Surrogate-model predictions

Task: estimate the ML-estimated r2SCAN+rVV10 result for Pm-3n Nb3Au(111) on Pmn21 AgCu2PS4(010) (remark: this method failed a lab check: work of separation).
Answer: work of separation 3.32 J/m²